At the ML-r²SCAN level, a dilute Al impurity in body-centered cubic Ti shows a heat of solution from its element of -1.02 eV.
According to ML-r²SCAN, orthorhombic gallium titanium oxide Ga2TiO5 [No. 36] has a static permittivity of 20.5.